Estimated by a model fitted to DFT

Crystal	Symmetry	System	Functional	Remark	Result
rutile SnO2	-	Si_Sn-F_i complex	surrogate HSE06	shallow levels aren't counted	charge transition level (0/-1) below the conduction band minimum 1.27 eV
zinc-blende GaP	-	N_P-V_P pair carrying total charge +3	ML-estimated r2SCAN	-	long-range migration barrier 2.2 eV
CuAu-I ordered InGaAs2	P-4m2	N_As-V_As complex, an ordered alloy	surrogate HSE06	-	binding energy (Fermi level at the valence band's top) 0.15 eV
α-quartz SiO2	-	As_Si-B_Si complex	surrogate HSE06	-	binding energy (attraction positive) for As_Si(+1) + B_Si(-1) → As_Si–B_Si(0) 1.44 eV
4H-SiC	P63mc	I-on-Si substitution as a nearest neighbour of the Sb_C substitutional defect	ML-predicted HSE06	-	complex binding energy, I_Si(+1) + Sb_C(+1) → I_Si–Sb_C(+2) -0.03 eV
bulk 2H-MoS2	-	+2 state of Ba_int	ML-r2SCAN	-	migration barrier 1.5 eV
diamond	-	extra, interstitial Cr atom paired with an extra, interstitial Li atom	ML-estimated HSE06	shallow levels aren't counted	transition level below conduction band (0/-1) 0.41 eV
zinc-blende InP	-	Ga_P-Ge_In complex	estimated HSE06	shallow levels aren't counted	ε(+1/0) − E_V 0.51 eV
rutile GeO2	-	N at an interstitial site as a nearest neighbour of Cd at a site normally held by Ge	surrogate HSE06	-	binding energy associated with Cd_Ge(-1) + N_i(+1) → Cd_Ge–N_i(0) 2.12 eV
monoclinic HfO2	-	complex of a Ba_Hf substitution and an extra, interstitial N atom	ML-predicted HSE06	-	Fermi-level-dependent binding energy at the conduction band's bottom -0.73 eV
HfZrO4	Pc	interstitial Cr atoms carrying total charge +2, ordered ferroelectric	ML-estimated r2SCAN	-	hopping barrier for long-range diffusion 2.29 eV
bixbyite In2O3	-	complex of Be substituting for In and a F atom at an interstitial site	estimated HSE06	shallow levels aren't counted	0/-1 charge-state transition energy above the VBM 1.37 eV
AlAs	-	P_int [-1], zinc-blende	ML-predicted r2SCAN	-	migration energy 0.95 eV
crystalline InGaZnO4, with Ga and Zn ordered in rows	-	F_O-Y_Zn pair	estimated HSE06	-	binding energy, neutral complex from neutral partners -0.27 eV
silicon	-	Mn interstitial and a single Sn atom replacing Si side by side	estimated HSE06	-	binding energy associated with Sn_Si(0) + Mn_i(0) → Sn_Si–Mn_i(0) 0.1 eV
2H-WSe2	-	magnesium substituting for tungsten paired with a tantalum atom occupying a tungsten site	ML-HSE06	-	binding energy for Mg_W(-1) + Ta_W(-1) → Mg_W–Ta_W(-2) -0.26 eV
GaN	-	substitutional K on the Ga sublattice diffusing with a Ga vacancy in the -5 charge state, wurtzite	surrogate r2SCAN	-	migration barrier 2.46 eV
β-Si3N4	-	substitutional C on the N site as a nearest neighbour of a single C atom replacing Si	ML-estimated HSE06	shallow levels aren't counted	ε(+3/+2) − E_V 0.05 eV
ZrO2	-	Cr(i) carrying total charge +6, monoclinic	estimated r2SCAN	-	migration barrier 2.05 eV
zinc-blende GaAs	F-43m	missing As atom paired with an extra, interstitial Li atom	estimated HSE06	-	neutral complex dissociation energy 1.51 eV
fluorite CaF2	-	N interstitial with charge 0	ML-estimated r2SCAN	-	activation energy for migration 0.56 eV
SiGe, ordered as zinc blende (the real alloy is random)	-	substitutional Se on the Ge sublattice beside an As atom occupying a Si site	surrogate HSE06	shallow levels aren't counted	ε(+1/0) − E_V 0.98 eV
wurtzite BeO	P63mc	Y_Be-V_O complex	ML-estimated HSE06	-	pair binding energy at total charge -1 5.3 eV
orthorhombic Si2N2O	-	complex of fluorine in place of one oxygen atom and potassium on the silicon site	surrogate HSE06	-	binding energy (positive if they attract) (F_O(+1) + K_Si(-2) → F_O–K_Si(-1)) 3.59 eV
hexagonal BN	-	In on B's site next to Na on B's site	ML-predicted HSE06	-	pair binding energy (In_B(+1) + Na_B(0) → In_B–Na_B(+1)) 1.89 eV
TiN	Fm-3m	P_Ti + V_Ti complex, rock-salt	surrogate r2SCAN	-	migration barrier 3.68 eV
monoclinic Ga2O3	-	Na_Ga substitutional defect adjacent to the Y_Ga substitutional defect	estimated HSE06	-	binding energy of the pair in charge state -2 0.08 eV
wurtzite aluminium nitride	P63mc, no. 186	pair made of Al-site Ti and vanadium in an interstitial position	ML-HSE06	-	E_bind for Ti(Al)^{+} + vanadium(i)^{2+} → (Ti(Al)-vanadium(i))^{3+} (positive if bound) -0.97 eV
TiO2	-	Re interstitial carrying total charge +3, anatase	ML-estimated HSE06	-	activation energy for migration 1.89 eV
C-type Sc2O3	-	P occupying one O site and a single Mg atom replacing Sc side by side	estimated HSE06	-	binding energy (positive if they attract) (between neutral defects) 2.86 eV
wurtzite ZnO	-	Be interstitial with a single Si atom replacing Zn as its nearest neighbour	surrogate HSE06	-	complex binding energy, Si_Zn(+2) + Be_i(+2) + 2 e⁻ → Si_Zn–Be_i(+2) -0.72 eV
rhombohedral LaAlO3	-	Br interstitial in the -1 charge state	surrogate HSE06	-	hopping barrier for long-range diffusion 1.17 eV